ML estimates for real and hypothetical materials.

Compound & Space group & Theory & Predicted E_g [eV] \\
\hline
orthorhombic BaSc2ZnO5 & Pnma, no. 62 & ML-HSE06 hybrid DFT & 4.7 \\
RbHgF5 & P-4 & ML-HSE06 hybrid DFT & 2.1 \\